compound  space group  system  theory  surface energy [J m-2]
CsNiH3  R3m  (13-41) surface  ML-r²SCAN+rVV10  0.34
Pb2PdZn7Sn2O8  P1  (001) surface  ML-r²SCAN+rVV10  0.64
NaSrBiSO$_6$  Pna2$_1$  (011)-oriented surface  ML-r²SCAN  0.49
Al$_3$Ni  P6$_3$/mmc  (10$\bar{1}$0)-oriented surface  ML-r²SCAN  1.18